Values estimated by a neural network for real and hypothetical materials (not calculations)

At the ML-r²SCAN level, a largely disordered Ru3Zn electrode on Al2O3 (remark: a learned potential made the glass; this method failed a lab check) shows an EWF of 4.63 eV.